P63/mmc Pr(0001) on Fm-3m LaS(100)
functional: ML-r2SCAN+rVV10
Φ(Pr) − Φ(LaS): 1.35 eV

cubic PtAl(111) grown on β-Ta2N(10-10)
functional: ML-r2SCAN+rVV10
Φ(PtAl) − Φ(Ta2N): 0.48 eV